{"formula": "Ag1 Mn4 O8", "sg": "C2/m, no. 12", "xc": "ML-HSE06", "clamped-ion dielectric permittivity ε(∞)": 5.50}
{"formula": "Am1 O4 V1", "sg": "Fddd, no. 70", "xc": "ML-r2SCAN", "average electron effective mass [m_e]": 14.7}
{"formula": "SbBSeS3", "sg": "P212121", "xc": "ML-G0W0 with spin-orbit coupling", "predicted bandgap energy [eV]": 2.33}
{"formula": "In0.5Al0.25Ga0.25Sb/In0.625Al0.25Ga0.125As0.6875Sb0.3125 heterojunction on a (001) InAs substrate", "xc": "ML-HSE06 + spin-orbit coupling", "remark": "this method failed a lab check", "CBO (second layer relative to the first layer) [eV]": -0.62}
{"formula": "hexagonal TaSi2(0001) covered by monoclinic HfZrO4(001) [ferroelectric hafnia (100)]", "xc": "ML-r2SCAN+rVV10", "remark": "this method failed a lab check", "work of separation [J m⁻²]": 2.24}
{"formula": "Cl14 Cs4 Hg1 Sn2", "sg": "Fm-3m, no. 225", "xc": "ML-r2SCAN+rVV10", "remark": "without LO-TO splitting", "maximum zone-center phonon frequency (no LO-TO splitting) [1/cm]": 320}
{"formula": "Ag2 Ba1 Er1 S5 Sb1", "sg": "C2/m, no. 12", "xc": "ML-r2SCAN", "static k value": 34.2}
{"formula": "60In2O3–20.8ZnO–19.2WO3 glass (mol%)", "xc": "ML-r2SCAN+rVV10", "remark": "a learned potential made the glass", "density ρ [g/cm3]": 6.88}
{"formula": "Mg(0001) deposited on Pd2Si(10−11)", "xc": "ML-r2SCAN+rVV10", "remark": "this method failed a lab check", "work of separation [J m⁻²]": 2.18}
{"formula": "β-calcium nitride", "xc": "ML-r2SCAN", "shear modulus [GPa]": 39.9}
{"formula": "film of hexagonal Cr2AlC(0001) on ZnH2(100) [P42/mnm]", "xc": "ML-r2SCAN+rVV10 with HSE06 band edges", "remark": "this method failed a lab check", "Schottky barrier height for electrons [eV]": 1.13}
{"formula": "single-layer ZrNCl/Ru(11-20)", "xc": "ML-r2SCAN+rVV10 with HSE06 band edges", "remark": "this method failed a lab check", "Schottky barrier height for electrons [eV]": 0.00}
{"formula": "83TiO2–17La2O3 glass (mol%)", "xc": "ML-r2SCAN with HSE06's shift", "remark": "a learned potential made the glass; this method failed a lab check", "predicted Tauc gap [eV]": 4.26}
{"formula": "Fe1 Li3 O12 V4", "sg": "Pc, no. 7", "xc": "ML-r2SCAN+U", "formation energy from the elements [eV/atom]": -2.33}
{"formula": "LiPtF5", "sg": "C2/c", "xc": "ML-r2SCAN", "remark": "without LO-TO splitting", "maximum zone-center phonon frequency (no LO-TO splitting) [1/cm]": 663}
{"formula": "Au2 Sc1 Sr1", "sg": "Fm-3m, no. 225", "case": "(110) face", "xc": "ML-RPBE", "H adsorption energy (RPBE) [eV]": -0.32}
{"formula": "single-layer PbI2/Cu3Au(111)", "xc": "ML-r2SCAN+rVV10 with HSE06 band edges", "remark": "this method failed a lab check", "Schottky barrier height for electrons [eV]": 0.00}
{"formula": "amorphous SiO2/HfO2 with a mixed-oxide dipole layer (75% B, 25% Ca)", "xc": "ML-r2SCAN", "remark": "a learned potential made the glass; this method failed a lab check; the HfO2 is largely crystalline", "ΔVth [V]": -0.463}
{"formula": "Hf2 O6 W1", "sg": "P-1, no. 2", "case": "(010) face, from the bulk band edges", "xc": "ML-r2SCAN+U", "VBM depth below vacuum [eV]": 5.94}
{"formula": "Ag2 Ga1 Sc1", "sg": "Fm-3m, no. 225", "case": "(331) face", "xc": "ML-r2SCAN", "work function [eV]": 4.02}
{"formula": "ErZn12 contact to GaAs(001)", "xc": "ML-r2SCAN", "interface energy E_int [J m⁻²]": 0.61}
{"formula": "Co6 Ge8 Na1", "sg": "R-3m, no. 166", "xc": "ML-r2SCAN", "K0 [GPa]": 112}
{"formula": "hexagonal BeO(10-10)/tetragonal SnO2(100) interface", "xc": "ML-r2SCAN+rVV10 with HSE06 band edges", "VBO (film relative to the substrate) [eV]": 0.26}
{"formula": "Bi18 Ca12 Hg1 O45 V2", "sg": "I4/mmm, no. 139", "case": "at a temperature of 300 K", "xc": "ML-r2SCAN+rVV10", "phonon thermal conductivity of the isotopically pure crystal [W m-1 K-1]": 1.86}